Properties predicted by machine learning:

Calculations on iodine incorporated on the selenium sublattice in Sc2 Se3 (Fddd, No. 70) (at the chemical potential limit most favorable to the defect) with ML-r2SCAN with HSE06 band edges (remark: further charges may be stable) yield a defect formation enthalpy with the Fermi energy at midgap of 0.12 eV.
With an ML model of the study of a defect (r2SCAN, against HSE06's band edges), we obtain for a hydrogen interstitial in Al1 Cu1 O2 (R-3m, No. 166) (remark: further charges may be stable) an E_f(defect) at E_F = (E_V + E_C)/2 for the most favorable chemical potentials of 1.84 eV.
Calculations on Zn vacancy in ZnTe (P1) (in the growth that favours it most) with ML-r2SCAN with HSE06 band edges (remark: further charges may be stable) yield a defect formation enthalpy with the Fermi energy at midgap of 0.10 eV.
Calculations on a cobalt interstitial in Ge1 Hf1 O4 (P212121, No. 19) with an ML model of the study of a defect (r2SCAN, against HSE06's band edges) (remark: further charges may be stable) yield an E_f(defect) at E_F = (E_V + E_C)/2 for the most favorable chemical potentials of 2.43 eV.
Calculations on magnesium incorporated on the scandium sublattice in Ag1 Ca1 S3 Sc1 (P21/m, No. 11) (at the chemical potential limit most favorable to the defect) with ML-r2SCAN with HSE06 band edges (remark: further charges may be stable) yield a defect formation enthalpy with the Fermi energy at midgap of -0.16 eV.
With ML-r2SCAN with HSE06 band edges, we obtain for Mg on Al's site in Al2MoO6 (P42/mnm) (in the growth that favours it most) (remark: further charges may be stable) a defect formation enthalpy with the Fermi energy at midgap of 1.07 eV.
Calculations on F on O's site in Y2SiO5 (C2/c) (in the growth that favours it most) with ML-r2SCAN with HSE06 band edges (remark: further charges may be stable) yield a defect formation enthalpy with the Fermi energy at midgap of -0.40 eV.
Calculations on a magnesium interstitial in Mg1 O3 Sn2 (Pnma, No. 62) (at the chemical potential limit most favorable to the defect) with ML-r2SCAN with HSE06 band edges (remark: further charges may be stable) yield a defect formation enthalpy with the Fermi energy at midgap of 4.04 eV.
Calculations on interstitial N in Hf9BeGaSiN15 (R3m) (in the growth that favours it most) with ML-r2SCAN with HSE06 band edges (remark: further charges may be stable) yield a defect formation enthalpy with the Fermi energy at midgap of 2.75 eV.
Calculations on a silver interstitial in Ag1 Mn3 S2 Sc1 Se3 (P63mc, No. 186) (at the chemical potential limit most favorable to the defect) with ML-r2SCAN with HSE06 band edges (remark: further charges may be stable) yield a defect formation enthalpy with the Fermi energy at midgap of 0.83 eV.
With ML-r2SCAN with HSE06 band edges, we obtain for Zn on Cu's site in Cu2MgSnSe4 (I-4) (in the growth that favours it most) (remark: further charges may be stable) a defect formation enthalpy with the Fermi energy at midgap of 0.22 eV.
With ML-r2SCAN with HSE06 band edges, we obtain for Cl on O's site in CuVO3 (R-3) (in the growth that favours it most) (remark: further charges may be stable) a defect formation enthalpy with the Fermi energy at midgap of 1.94 eV.
Calculations on hydrogen incorporated on the tellurium sublattice in Lu1 Sb1 Te3 (P2/m, No. 10) (at the chemical potential limit most favorable to the defect) with ML-r2SCAN+rVV10 with HSE06 band edges (remark: further charges may be stable) yield a defect formation enthalpy with the Fermi energy at midgap of 1.75 eV.
With ML-r2SCAN with HSE06 band edges, we obtain for a hydrogen interstitial in Al1 O4 P1 (P3121, No. 152) (at the chemical potential limit most favorable to the defect) (remark: further charges may be stable) a defect formation enthalpy with the Fermi energy at midgap of 1.95 eV.
With ML-r2SCAN+rVV10 with HSE06 band edges, we obtain for oxygen on the fluorine site in F1 O1 Sc1 (Pmmn, No. 59) (at the chemical potential limit most favorable to the defect) (remark: further charges may be stable) a defect formation enthalpy with the Fermi energy at midgap of 0.00 eV.
With ML-r2SCAN with HSE06 band edges, we obtain for yttrium incorporated on the strontium sublattice in Nb2 O6 Sr1 (P21/c, No. 14) (at the chemical potential limit most favorable to the defect) (remark: further charges may be stable) a defect formation enthalpy with the Fermi energy at midgap of -1.52 eV.
Calculations on silicon on the sulfur site in Ag2 Be1 S4 Si1 (I-4, No. 82) (at the chemical potential limit most favorable to the defect) with ML-r2SCAN with HSE06 band edges (remark: further charges may be stable) yield a defect formation enthalpy with the Fermi energy at midgap of 4.13 eV.
Calculations on B on Si's site in Cu2ZnSiTe2Se2 (C2) with an ML model of the study of a defect (r2SCAN, against HSE06's band edges) (remark: further charges may be stable) yield an E_f(defect) at E_F = (E_V + E_C)/2 for the most favorable chemical potentials of 0.81 eV.
Calculations on a magnesium interstitial in Bi7 Nb3 O18 (P1, No. 1) with an ML model of the study of a defect (r2SCAN, against HSE06's band edges) (remark: further charges may be stable) yield an E_f(defect) at E_F = (E_V + E_C)/2 for the most favorable chemical potentials of 0.88 eV.
Calculations on a hydrogen interstitial in O4 Si1 Zn2 (Pbca, No. 61) with an ML model of the study of a defect (r2SCAN, against HSE06's band edges) (remark: further charges may be stable) yield an E_f(defect) at E_F = (E_V + E_C)/2 for the most favorable chemical potentials of 0.34 eV.
With ML-r2SCAN with HSE06 band edges, we obtain for a carbon interstitial in Bi2 O3 (P21/c, No. 14) (at the chemical potential limit most favorable to the defect) (remark: further charges may be stable) a defect formation enthalpy with the Fermi energy at midgap of 2.66 eV.
With ML-r2SCAN with HSE06 band edges, we obtain for Ge on P's site in CdP2 (Pna21) (in the growth that favours it most) (remark: further charges may be stable) a defect formation enthalpy with the Fermi energy at midgap of 0.75 eV.
Calculations on indium incorporated on the cadmium sublattice in Cd1 Cl8 Na6 (Fm-3m, No. 225) (at the chemical potential limit most favorable to the defect) with ML-r2SCAN with HSE06 band edges (remark: further charges may be stable) yield a defect formation enthalpy with the Fermi energy at midgap of -0.21 eV.
Calculations on interstitial H in YInN2 (P-42m) with an ML model of the study of a defect (r2SCAN, against HSE06's band edges) (remark: further charges may be stable) yield an E_f(defect) at E_F = (E_V + E_C)/2 for the most favorable chemical potentials of 0.10 eV.